Machine-learning estimates, not calculations

the MoSi2(001)/PrBr3(11-20) interface was studied in ML-r2SCAN+rVV10 (remark: this method failed a lab check: work of separation), where its separation work equals 0.39 J/m².